ML estimates:

We ran ML-r2SCAN+D3 on a-GeAsTeSe (atomic ratio Ge:As:Te:Se = 5:13:11:71) (remark: a learned potential made the glass) and found that its per-atom formation energy is 0.02 eV per atom. We ran ML-HSE06+D3 on Y<sub>2</sub>ScGa<sub>9</sub>B<sub>12</sub>O<sub>36</sub> in R32 and found that its predicted VBM–CBM gap is 6.76 eV.